Wherever a method is named below, the value is a machine-learned estimate of what it would give, not a calculation or measurement. Some random noise has been added.

The entry for a Cl interstitial paired with a Ni interstitial in α-germanium records the ML-estimated HSE06 binding energy of the complex for neutral pair from neutral constituents (positive if bound) as 0.2 eV.
In ML-estimated HSE06, the binding energy E$_b$ (isolated defects minus complex) for neutral defects associated with a copper–gold defect pair (Cu$_{\mathrm{Si}}$–Au$_{\mathrm{i}}$) in zinc-blende SiGe (chemically ordered alloy) is 1.40 eV.
ML-estimated HSE06 predicts the complex binding energy (neutral pair from neutral constituents, positive if bound) for carbon in an interstitial position adjacent to an indium-for-silicon substitution in zinc-blende Si0.5Ge0.5 (an ordered alloy) to be about 0.7 eV.
For the Cr–Re complex (Cr(Si)–Re(Si)) in zincblende SiGe (modeled as an ordered alloy), ML-estimated HSE06 gives the binding energy (positive if they attract) (between neutral defects) as 0.3 eV.
When the (Co_Si + S_Si) complex in diamond cubic Si (Fd-3m) is treated with ML-estimated HSE06, the binding energy (positive if they attract) (between neutral defects) is 2.1 eV.
The ML-estimated HSE06 functional places the binding energy E$_{b}$ for neutral pair from neutral constituents (positive means attraction) for the Nb-Mn pair ($\mathrm{Nb_{Ge}}$–$\mathrm{Mn_{i}}$) in zinc-blende SiGe (F$\bar{4}$3m, No. 216, an ordered alloy) at 1.41 eV.
ML-estimated HSE06 binding energy (neutral pair from neutral constituents, positive = bound) for interstitial Au next to interstitial H in diamond-cubic Ge (Fd-3m): 1.2 eV.
The ML-estimated HSE06 prediction for the interstitial-to-cluster binding energy of the N_i defect held at a vacant site bordered by one Sn in substitutional positions in diamond-cubic Ge (#227) (remark: all defects neutral) is 3.0 eV.
